Estimated by a model fitted to DFT

{"compound": "Pt(111) on a NaCl(001) substrate", "method": "ML-predicted r2SCAN+rVV10", "remark": "this method failed a lab check: a work of adhesion's change between two substrates", "reversible work per unit area to separate the interface into two free surfaces [J/m2]": 0.54}
{"compound": "P63/mmc PtSb(10-10) on a Cmcm TaB(010) substrate", "method": "ML-predicted r2SCAN+rVV10", "work per unit area to separate the interface into two free surfaces [J/m2]": 3.45}
{"compound": "Fd-3m Ge(100) on a F-43m ErAuSn(110) substrate", "method": "ML-predicted r2SCAN+rVV10", "work per unit area to separate the interface into two free surfaces [J/m2]": 1.95}
{"compound": "P63/mmc Ti3SiC2(0001) on a Pm-3m YbPd(111) substrate", "method": "ML-predicted r2SCAN+rVV10", "work per unit area to separate the interface into two free surfaces [J/m2]": 3.96}
{"compound": "P-3m1 SiTe2(0001) on a P3221 CaIr2P2(0001) substrate", "method": "ML-predicted r2SCAN+rVV10", "remark": "this method failed a lab check: work of separation", "work per unit area to separate the interface into two free surfaces [J/m2]": 1.34}
{"compound": "R-3m CaCN2(01-12) on a Pnma BaI2(001) substrate", "method": "ML-predicted r2SCAN+rVV10", "work per unit area to separate the interface into two free surfaces [J/m2]": 0.45}
{"compound": "P63/mmc Ti2GaC(0001) on a Cmmm Ta5B6(010) substrate", "method": "ML-predicted r2SCAN+rVV10", "work per unit area to separate the interface into two free surfaces [J/m2]": 5.8}
{"compound": "Pm-3m YbHg(111) on a P63mc AlN(10-10) substrate", "method": "ML-predicted r2SCAN+rVV10", "remark": "this method failed a lab check: work of separation", "work per unit area to separate the interface into two free surfaces [J/m2]": 1.88}
{"compound": "P-6m2 ZrTe(10-10) on a Fm-3m Al(111) substrate", "method": "ML-predicted r2SCAN+rVV10", "work per unit area to separate the interface into two free surfaces [J/m2]": 0.59}
{"compound": "Pm-3m NdZn(111) on a Cmc21 Ag5SbS4(010) substrate", "method": "ML-predicted r2SCAN+rVV10", "remark": "this method failed a lab check: work of separation", "work per unit area to separate the interface into two free surfaces [J/m2]": 2.41}
{"compound": "Fm-3m CoSi2(110) on a P4/mmm CuAu(110) substrate", "method": "ML-predicted r2SCAN+rVV10", "work per unit area to separate the interface into two free surfaces [J/m2]": 2.98}
{"compound": "Fd-3m TiW(111) [bcc (111)] on R-3m NaHoS2(0001)", "method": "ML-predicted r2SCAN+rVV10", "remark": "this method failed a lab check: work of separation", "work per unit area to separate the interface into two free surfaces [J/m2]": 1.61}
{"compound": "K(110) on an YVO4(100) substrate", "method": "ML-predicted r2SCAN+rVV10", "remark": "this method failed a lab check: a work of adhesion's change between two substrates", "reversible work per unit area to separate the interface into two free surfaces [J/m2]": 0.71}
{"compound": "P21/m Ir4Si5(001) on a Fm-3m Co(100) substrate", "method": "ML-predicted r2SCAN+rVV10", "work per unit area to separate the interface into two free surfaces [J/m2]": 4.08}
{"compound": "I4/mmm Y2BiO2(001) on a Pnma IrGe(001) substrate", "method": "ML-predicted r2SCAN+rVV10", "work per unit area to separate the interface into two free surfaces [J/m2]": 2.67}
{"compound": "F-43m Li2AgSb(110) on P63mc BeO(11-20)", "method": "ML-predicted r2SCAN+rVV10", "work per unit area to separate the interface into two free surfaces [J/m2]": 0.56}
{"compound": "Sr(111) on a Mo2C(111) substrate", "method": "ML-predicted r2SCAN+rVV10", "remark": "this method has passed no lab check, and failed one on pairs that react", "reversible work per unit area to separate the interface into two free surfaces [J/m2]": 2.16}
{"compound": "P-3m1 La2O3(0001) on a Fm-3m BaO(100) substrate", "method": "ML-predicted r2SCAN+rVV10", "work per unit area to separate the interface into two free surfaces [J/m2]": 0.53}
{"compound": "Pm-3m ZrRh3(110) on a P-4m2 InGaP2(112) [zincblende (110)] substrate", "method": "ML-predicted r2SCAN+rVV10", "remark": "this method failed a lab check: work of separation", "work per unit area to separate the interface into two free surfaces [J/m2]": 3.62}
{"compound": "Fm-3m Co(100) on I4/mmm In(001)", "method": "ML-predicted r2SCAN+rVV10", "work per unit area to separate the interface into two free surfaces [J/m2]": 2.38}
{"compound": "Pbcn Mo2C(010) on a Fm-3m PtSn2(111) substrate", "method": "ML-predicted r2SCAN+rVV10", "work per unit area to separate the interface into two free surfaces [J/m2]": 2.42}
{"compound": "P63/mmc AlTi4N3(0001) on Fm-3m NiSi2(111)", "method": "ML-predicted r2SCAN+rVV10", "work per unit area to separate the interface into two free surfaces [J/m2]": 4.18}
{"compound": "Pm-3m TbZn(111) on I4/mmm NbPd3(101)", "method": "ML-predicted r2SCAN+rVV10", "work per unit area to separate the interface into two free surfaces [J/m2]": 3.84}
{"compound": "P63/mcm Zr5Si3(10-10) on a P63/mmc Zr(0001) substrate", "method": "ML-predicted r2SCAN+rVV10", "work per unit area to separate the interface into two free surfaces [J/m2]": 3.72}
{"compound": "Pm-3m KTaO3(110) on a Cmc21 Sr2Nb2O7(010) substrate", "method": "ML-predicted r2SCAN+rVV10", "work per unit area to separate the interface into two free surfaces [J/m2]": 0.97}
{"compound": "P4/mbm Ta3B2(100) on an I-42d AgInSe2(101) substrate", "method": "ML-predicted r2SCAN+rVV10", "remark": "this method failed a lab check: work of separation", "work per unit area to separate the interface into two free surfaces [J/m2]": 2.52}
{"compound": "P63/mcm Hf5Al3N(10-10) on I4/mcm W5Si3(110)", "method": "ML-predicted r2SCAN+rVV10", "work per unit area to separate the interface into two free surfaces [J/m2]": 3.81}
{"compound": "R32 Ni3Se2(10-11) on Fm-3m ZrC(100)", "method": "ML-predicted r2SCAN+rVV10", "work per unit area to separate the interface into two free surfaces [J/m2]": 1.48}
{"compound": "Pm-3m Ti3AlN(100) on a P-6m2 WC(10-10) substrate", "method": "ML-predicted r2SCAN+rVV10", "work per unit area to separate the interface into two free surfaces [J/m2]": 5.2}
{"compound": "P42/mnm MoO2(100) on Pm-3m SrTiO3(110)", "method": "ML-predicted r2SCAN+rVV10", "remark": "this method failed a lab check: work of separation", "work per unit area to separate the interface into two free surfaces [J/m2]": 1.35}
{"compound": "P63/mmc Ti2GaN(0001) on a R-3 MgTiO3(0001) substrate", "method": "ML-predicted r2SCAN+rVV10", "remark": "this method failed a lab check: work of separation", "work per unit area to separate the interface into two free surfaces [J/m2]": 3.01}
{"compound": "Fm-3m NaBr(110) on a Pnma BaBr2(100) substrate", "method": "ML-predicted r2SCAN+rVV10", "work per unit area to separate the interface into two free surfaces [J/m2]": 0.25}